Surrogate-model predictions

With ML-estimated r2SCAN+rVV10, we obtain for Pnnm FeSe2(001) covered by Pnma TlF3(010) a work per unit area to separate the interface into two free surfaces of 1.44 J m⁻². With ML-estimated r2SCAN+rVV10, we obtain for Pnma YF3(010) covered by Fddd InOF(101) a work per unit area to separate the interface into two free surfaces of 1.34 J m⁻². Calculations on P4/nmm LaOF(001) covered by Fd-3m LiGa(110) with ML-estimated r2SCAN+rVV10 (remark: this method failed a lab check: work of separation) yield a work per unit area to separate the interface into two free surfaces of 0.93 J m⁻². With ML-estimated r2SCAN+rVV10, we obtain for C2/c Cu6Sn5(001) on Fd-3m LiGa(111) a work per unit area to separate the interface into two free surfaces of 1.49 J m⁻².